Calculated results with some random noise added

## h-boron nitride (P6₃/mmc, No. 194), silicon-on-boron substitution neighboring a silicon-on-boron substitution
approximate HSE06 results
E_bind for (Si_B–Si_B) (q = +2) from Si_B (q = +1) + Si_B (q = +1) (energy cost of separating the pair): -0.82 eV

## monoclinic hafnium(IV) oxide, missing hafnium atom neighboring a hydrogen interstitial defect
approximate HSE06 results
remark: the host may rearrange around v_Hf–H_i(+1); v_Hf(+1) can rearrange into a lower defect; the host may rearrange around v_Hf(+1); a lower state of v_Hf(+1) may be missing
E_bind for Fermi level at the host's own trapped hole's level (energy cost of separating the pair): 0.26 eV

## A-type lanthanum sesquioxide, nitrogen-on-oxygen substitution neighboring an yttrium-on-lanthanum substitution
approximate HSE06 results
E_bind for neutral pair from neutral constituents (energy cost of separating the pair): -0.15 eV

## wurtzite aluminium nitride, lithium-on-aluminum substitution neighboring a silicon-on-aluminum substitution
approximate HSE06 results
E_bind for neutral pair from neutral constituents (energy cost of separating the pair): 5.21 eV

## zinc-blende GaAs (F-43m), Mg on Ga's site next to interstitial H
approximate HSE06 results
E_bind for E_F at the CBM (energy cost of separating the pair): 0.2 eV

## α-aluminum(III) oxide (R3̄c, No. 167), carbon-on-aluminum substitution neighboring a zinc-on-aluminum substitution
approximate HSE06 results
E_bind for (C_Al–Zn_Al) (q = +2) from C_Al (q = +2) + Zn_Al (q = 0) (energy cost of separating the pair): 1.08 eV

## wurtzite gallium mononitride (P6₃mc, No. 186), calcium-on-gallium substitution neighboring a missing nitrogen atom
approximate HSE06 results
E_bind for (Ca_Ga–v_N) (q = 0) from Ca_Ga (q = -1) + v_N (q = +1) (energy cost of separating the pair): 1.76 eV

## diamond cubic elemental silicon, substitutional platinum neighboring a lithium interstitial defect
approximate HSE06 results
E_bind for (Pt_Si–Liᵢ) (q = -1) from Pt_Si (q = -1) + Liᵢ (q = +1) + e⁻ (energy cost of separating the pair): 1.03 eV